Properties predicted by machine learning for materials that may not exist (not simulated directly):

Formula & Symmetry & System & Theory & Remark & Result \\
\hline
monoclinic RbBaVS$_{4}$ & P2$_{1}$/m, monoclinic & - & ML-r2SCAN+rVV10 & - & mean κ$_{lat}$ at room temperature with no phonon–isotope scattering (r2SCAN phonon BTE) 0.5 W/mK \\
P in Rh at 700 K & - & - & ML-r²SCAN & - & grain boundary segregation free energy -1.5 eV \\
monolayer SnSe on Ga(010) & - & - & ML-r2SCAN+rVV10 & - & unrelaxed work of adhesion 1.0 J/m² \\
orthorhombic Mn$_{3}$Pb & Cmcm, orthorhombic & (010) slab & ML-RPBE & - & RPBE ΔE$_{ads}$(*H) -0.3 eV \\
a-(HfO$_{2}$)$_{0.773}$(Ta$_{2}$O$_{5}$)$_{0.227}$ & - & - & ML-r²SCAN & a learned potential made the glass & dielectric constant κ (static) 19 \\
La2HfN3 & C2/m & - & ML-r²SCAN & - & bulk modulus B$_{0}$ 168 GPa \\
orthorhombic TeS$_{7}$ & P2$_{1}$2$_{1}$2$_{1}$, orthorhombic & Te vacancy defect, in the growth limit that most favours this defect & ML-r2SCAN+rVV10 with HSE06 band edges & further charges may be stable & formation energy ΔE$_{f}$ with the Fermi level at the center of the bandgap 0.8 eV \\
orthorhombic La$_{4}$GeTe$_{4}$ & Cmce, orthorhombic & neutral Te vacancy defect, Te-rich conditions & ML-r²SCAN & - & defect formation energy 3.9 eV \\
amorphous As48Y32Ta20 oxynitride with 5% N & - & - & ML-r²SCAN & a learned potential made the glass & formation energy -2.7 eV per atom \\
orthorhombic Sr$_{2}$Ta$_{2}$SnAu$_{4}$ & Imm2, orthorhombic & - & ML-r²SCAN & - & formation energy from the elements -0.4 eV per atom \\
fcc elemental silver & - & isolated Ge solute atom & ML-r²SCAN & - & solution enthalpy referenced to the pure solute element 0.5 eV \\
hexagonal Co$_{2}$BV$_{3}$O$_{12}$ & P6$_{3}$/m, hexagonal & (10$\bar{1}$3) slab & ML-r²SCAN & - & ionization potential 7.3 eV \\
monoclinic K$_{2}$MgSi$_{3}$O$_{8}$ & P2$_{1}$, monoclinic & - & ML-HSE & - & ε$_{s}$ 6.4 \\
Ca$_{0.5}$Pb$_{0.5}$TiO$_{3}$/CaHfO$_{3}$ interface on a (001) LaLuO$_{3}$ substrate & - & - & an ML model of a dielectric-dependent hybrid with spin–orbit coupling & this method failed a lab check & valence band lineup (Ca$_{0.5}$Pb$_{0.5}$TiO$_{3}$ measured from CaHfO$_{3}$) 1.5 eV \\
C2/m As2Te3(001) on P21/c SrNb2O6(101) & - & - & ML-r2SCAN+rVV10 with HSE06 band edges & - & valence band lineup (As$_{2}$Te$_{3}$ measured from SrNb$_{2}$O$_{6}$) 3.3 eV \\
a-(ZnO)$_{0.568}$(GeO$_{2}$)$_{0.221}$(WO$_{3}$)$_{0.158}$(P$_{2}$O$_{5}$)$_{0.053}$ & - & - & ML-r2SCAN+rVV10 & a learned potential made the glass & formation energy -1.9 eV per atom \\